Rough figures, taken from calculations and perturbed at random

approximate HSE06 gives carbon on the oxygen site next to lanthanum in place of one hafnium atom in monoclinic HfO2 a transition level for 0/-1 relative to the VBM of 2.94 eV.